Surrogate-model predictions

ML-predicted r2SCAN meta-GGA predicts that P migration by the interstitial mechanism in Ga2O3 (C2/m) (β-phase, charge -1) has a migration barrier of 0.99 eV.
ML-predicted r2SCAN meta-GGA gives the O–vacancy pair moving on the C sublattice in C (Fd-3m, no. 227) (diamond-cubic, charge state 0) a migration barrier of 6.14 eV.
estimated r2SCAN meta-GGA predicts that interstitial Hf (Hf_{i}) diffusion in GaP (F-43m, no. 216) (zinc-blende, charge state +3) has a migration barrier of 1.94 eV.
ML-predicted r2SCAN meta-GGA predicts that the Pt–vacancy pair moving on the C sublattice in TaC (Fm-3m, no. 225) (rock-salt) has a migration barrier of 4.18 eV.
surrogate r2SCAN meta-GGA predicts that interstitial Si (Si_{i}) diffusion in YOF (R-3m, no. 166) (rhombohedral, charge state 0) has a migration barrier of 1.38 eV.
estimated r2SCAN meta-GGA predicts that As migration by the interstitial mechanism in SiC (P63mc) (4H, charge 0) has a migration barrier of 1.66 eV.
ML-estimated r2SCAN meta-GGA gives interstitial La (La_{i}) diffusion in ZnTe (F-43m, no. 216) (zinc-blende, charge state +1) a migration barrier of 1.23 eV.
estimated HSE06 hybrid DFT predicts that interstitial N (N_{i}) diffusion in GeO2 (P3121, no. 152) (α-quartz, charge state +1) has a migration barrier of 1.6 eV.
ML-r2SCAN meta-GGA gives interstitial Mn (Mn_{i}) diffusion in In2O3 (Ia-3, no. 206) (bixbyite, charge state +4) a migration barrier of 1.32 eV.
ML-predicted HSE06 hybrid DFT predicts that Be migration by the interstitial mechanism in ZrSiO4 (I41/amd) (zircon-type, charge +2) has a migration barrier of 0.42 eV.
ML-predicted r2SCAN meta-GGA predicts that interstitial Ga (Ga_{i}) diffusion in Y3Al5O12 (Ia-3d, no. 230) (garnet, charge state -1) has a migration barrier of 0.69 eV.
ML-estimated r2SCAN meta-GGA gives interstitial N (N_{i}) diffusion in Al2O3 (R-3c, no. 167) (corundum, charge state +1) a migration barrier of 2.1 eV.